Neural-network predictions for real and hypothetical materials (not simulated directly).

Task: estimate the ML-r2SCAN result for manganese in aluminum at 450 K.
Answer: grain boundary segregation free energy -0.1 eV